Neural-network predictions for real and hypothetical materials (not first-principles results):

| formula | symmetry | theory | remark | result |
|---|---|---|---|---|
| a-Nb-Si-Ga-O-N (cation ratio Nb:Si:Ga = 70:23:7, N/(N+O) = 0.5) | - | ML-r2SCAN+rVV10 | a learned potential made the glass | formation energy E_f -1.93 eV per atom |
| Bi3In3KRb | Pmmm, No. 47 | ML-r2SCAN+D4 | - | bulk elastic modulus 21.0 GPa |